hexagonal Co(10-10)/half-Heusler NbFeSb(110) interface / ML-r2SCAN+rVV10 (remark: this method failed a lab check) / interface separation energy 3.77 J/m2
orthorhombic YF<sub>3</sub>(101) on cubic CdTe(110) / ML-r2SCAN+rVV10 with HSE06 band edges / valence band offset (YF<sub>3</sub> relative to CdTe) -5.60 eV